Estimates for ideal, clean interfaces

ML-predicted r²SCAN+rVV10 run on P63/mmc Ru2B3(10-11) on P6/mmm TiB2(0001) finished: work of separation = 6.04 J/m²
ML-predicted r²SCAN+rVV10 run on W₂C (010) (Pbcn) grown on FeAs₂ (010) (Pnnm) (remark: this method failed a lab check: work of separation) finished: work of separation = 2.98 J/m²
ML-predicted r²SCAN+rVV10 run on RuAl (110) deposited on B-terminated MgB₂ (0001) (aluminium diboride type) (remark: this method has passed no lab check, and failed one on pairs that react) finished: work of separation = 5.13 J/m²
ML-predicted r²SCAN+rVV10 run on Na (110) deposited on Mo₂C (111) (ζ-Fe2N type) (remark: this method has passed no lab check, and failed one on pairs that react) finished: work of separation = 1.43 J/m²